Estimates for ideal, clean interfaces

compound & functional & remark & work of separation [J/m2] \\
\hline
cubic V3Sb(100) deposited on orthorhombic BaCl2(100) & estimated r2SCAN+rVV10 & this method failed a lab check: work of separation & 0.93 \\
orthorhombic RuB2(001) deposited on orthorhombic SrSn(010) & estimated r2SCAN+rVV10 & - & 2.48 \\
orthorhombic W2C(101) deposited on cubic AcH2(111) & estimated r2SCAN+rVV10 & - & 2.58 \\
Pm-3m ZrRu(100) on Pm-3m LuMg(110) & estimated r2SCAN+rVV10 & - & 4.44 \\
orthorhombic BeSiN2(010) deposited on hexagonal CdBr2(0001) [4H polytype] & estimated r2SCAN+rVV10 & - & 0.27 \\
Im-3m Cs(111) on F-43m CdSe(111)A & estimated r2SCAN+rVV10 & this method failed a lab check: work of separation & 1.44 \\
cubic Ta(110) deposited on trigonal Er2O2Se(0001) & estimated r2SCAN+rVV10 & this method failed a lab check: work of separation & 2.25 \\
film of CuPd(110) on CoSi(001) (FeSi structure) & estimated r2SCAN+rVV10 & this method has passed no lab check, and failed one on pairs that react & 3.63 \\
film of Ir(001) on GaPO4(01−12) (berlinite structure) & estimated r2SCAN+rVV10 & this method failed a lab check: a work of adhesion's change between two substrates & 1.14 \\
film of CoAl(110) on SrMoO4(001) (scheelite structure) & estimated r2SCAN+rVV10 & this method failed a lab check: a work of adhesion's change between two substrates & 0.76 \\
Pm-3n Nb3Au(100) on Pm-3m TmAu(110) & estimated r2SCAN+rVV10 & - & 3.16 \\
I4/mcm Co2B(110) on Cmcm ZrSi2(010) & estimated r2SCAN+rVV10 & - & 5.08 \\